ML estimates for materials that may not exist (not simulated directly)

We ran ML-DFT-r2SCAN on a-Co48Fe21Ta10B21 (at.%) (remark: a learned potential made the glass; the modulus is about 15% above a fully relaxed glass's) and found that its Young modulus is 188 GPa.

We ran ML-r2SCAN+rVV10 on amorphous Hf79Ni21 oxynitride with 35% N (remark: a learned potential made the glass) and found that its Young modulus is 155 GPa.

We ran ML-r2SCAN+rVV10 on melt-quenched amorphous (La2O3)0.391(HfO2)0.438(Al2O3)0.117(Ta2O5)0.055 (remark: a learned potential made the glass) and found that its Young modulus is 100 GPa.

We ran ML-r2SCAN+rVV10 on melt-quenched amorphous Al0.8Ga0.2O0.6N0.6 (remark: a learned potential made the glass) and found that its Young modulus is 186 GPa.